ML-r²SCAN with HSE06 band edges predicts that ScNi2Ga on a diamond(110) substrate (remark: this method failed a lab check) has an Ec − EF at the interface of 4.2 eV. ML-r²SCAN with HSE06 band edges gives Mo5Si3 on AlN(000-1) (remark: this method failed a lab check) an Ec − EF at the interface of 2.4 eV. ML-r²SCAN with HSE06 band edges predicts that ScGa2 on a Ge(110) substrate (remark: this method failed a lab check) has an Ec − EF at the interface of 0.4 eV. ML-r²SCAN with HSE06 band edges predicts that TiCr2 on a ZnS(110) substrate (remark: this method failed a lab check) has an Ec − EF at the interface of 1.0 eV.